Fd-3m HfW2(110) on P-3m1 Ge2Sb2Te5(0001)
functional: ML-r2SCAN+rVV10
remark: this method failed a lab check
interface separation energy: 2.82 J/m2